Predictions of a model fitted to DFT for possibly hypothetical materials:

We ran ML-r²SCAN+rVV10 with HSE06 band edges on Sr2PdO3 (101) deposited on silicon carbide (110) (F-43m) and found that its Ev(film) - Ev(substrate) is 0.05 eV.

We ran an ML model of a learned potential on a-Se0.63Te0.3Ge0.07 and found that its density ρ is 4.67 g/cc.